Rough figures, taken from calculations and perturbed at random

monoclinic HfO2, complex of fluorine substituting for oxygen and a Sc_Hf substitution by approximate HSE06 => transition level above valence band (+1/0) 0.59 eV
α-Al2O3, substitutional gallium on the aluminum sublattice paired with an extra, interstitial hydrogen atom by approximate HSE06 => neutral complex dissociation energy -0.45 eV
monoclinic ZrO2, Mg substituting for Zr and a vacancy left by a missing O atom side by side by approximate HSE06 => transition level above valence band (-1/-2) 4.6 eV
4H-SiC, single Be atom replacing Si with the P_Si substitutional defect as its nearest neighbour by approximate HSE06 (remark: at or just beyond a band edge in HSE06) => transition level above valence band (+1/0) 0 eV
β-Si3N4, nearest-neighbor pair of a missing N atom and Ge replacing a Si atom by approximate HSE06 => position of the 0/-1 level above the VBM 3.44 eV